Estimated by a model fitted to DFT

| Compound | Space group | Case | Theory | Remark | Result |
|---|---|---|---|---|---|
| monoclinic HfO2 | - | Lu on Hf's site next to interstitial K | surrogate HSE06 | - | complex binding energy for total charge 0 0.35 eV |
| alpha-quartz SiO2 | - | Cu_Si substitutional defect paired with substitutional B on the Si site at nearest-neighbour distance | ML-predicted HSE06 | - | binding energy of the neutral pair 1.36 eV |
| 4H-SiC | P63mc | single N atom replacing C with Lu substituting for C as its nearest neighbour | surrogate HSE06 | shallow levels aren't counted | +1/0 level, VBM-referenced 1.66 eV |
| wurtzite GaN | - | complex formed by a vanadium interstitial defect and a lithium interstitial defect | ML-hybrid DFT (HSE06) | - | binding energy (positive if they attract) (between neutral defects) 0.51 eV |
| θ-Al2O3 | - | nearest-neighbor pair of a vacant Al site and a W_Al substitution | surrogate HSE06 | - | Fermi-level-dependent binding energy at mid-gap 2.69 eV |